Task: estimate the ML-r²SCAN+rVV10 result for cubic SrTiO₃(100) with an orthorhombic La₄O₄Se₃(110) overlayer.
Answer: minimum interfacial distance 1.9 angstrom